ML-r²SCAN gives monoclinic Hf₂Cu₃GeAs₅ [C2/m] a hyperbolic window width of 0.00 eV.
ML-r²SCAN gives Ag3Sb [Pmmn] a hyperbolic window width of 0.00 eV.
ML-r²SCAN gives Cr2GaSe [Cmcm] a hyperbolic window width of 0.01 eV.
ML-r²SCAN predicts that Ti4Ga4Si3 [Cmcm] has a hyperbolic window width of 0.00 eV.
ML-r²SCAN gives monoclinic Ir₃Ta₂ [C2/m] a hyperbolic window width of 0.00 eV.
ML-r²SCAN predicts that orthorhombic dinickel germanide [Cmcm] has a hyperbolic window width of 0.00 eV.
ML-r²SCAN predicts that VAsSi [P4/nmm] has a hyperbolic window width of 0.00 eV.
ML-r2SCAN+rVV10 gives orthorhombic ZnGaSiSb₃ [Imm2] a hyperbolic window width of 0.00 eV.
ML-r²SCAN predicts that Ba8SrAg2 [C2/m] has a hyperbolic window width of 0.00 eV.
ML-r²SCAN predicts that monoclinic Zr₄Ni₂In₅ [P2/m] has a hyperbolic window width of 0.00 eV.
ML-r²SCAN gives tetragonal Ag₅Sn₂ [I4/m] a hyperbolic window width of 0.00 eV.
ML-r²SCAN predicts that tetragonal Sc₂BeCu₂Si₅Ir₂ [P4/mmm] has a hyperbolic window width of 0.00 eV.
ML-r²SCAN gives tetragonal TiNbB₂ [P4/mmm] a hyperbolic window width of 0.00 eV.
ML-r²SCAN gives orthorhombic MgZn₂Ga₇ [Cmmm] a hyperbolic window width of 0.00 eV.
ML-r2SCAN+rVV10 gives tetragonal TbTiSb [I4/mmm] a hyperbolic window width of 0.00 eV.
ML-r²SCAN gives tetragonal Ca₂Be₄VHgW₂ [P4/mmm] a hyperbolic window width of 0.00 eV.
ML-r2SCAN+rVV10 gives monoclinic CsSi₄Ge₈ [C2/m] a hyperbolic window width of 0.21 eV.
ML-r²SCAN predicts that tetragonal La₃MgNi₂ [P4/mmm] has a hyperbolic window width of 0.00 eV.
ML-r²SCAN gives tetragonal NpFe₄Cu₈ [I4/mmm] a hyperbolic window width of 0.00 eV.
ML-r²SCAN predicts that tetragonal Y₂TiInC [P4/mmm] has a hyperbolic window width of 0.00 eV.
ML-r²SCAN gives trigonal CdHf₆C₃S₆ [P321] a hyperbolic window width of 0.66 eV.
ML-r²SCAN predicts that monoclinic Mo₂Pd₃Ga₂ [C2/m] has a hyperbolic window width of 0.00 eV.
ML-r²SCAN predicts that orthorhombic Yb₃Al₃GaNi₄Pd₄ [Fmmm] has a hyperbolic window width of 0.00 eV.
ML-r²SCAN predicts that CaTiIr2Si2 [P-3m1] has a hyperbolic window width of 0.08 eV.